Estimated by a model fitted to DFT

With ML-estimated r²SCAN+rVV10, we obtain for orthorhombic Ba3P4(100) on top of hexagonal LiO(10-12) a work per unit area to separate the interface into two free surfaces of 2 J/m2.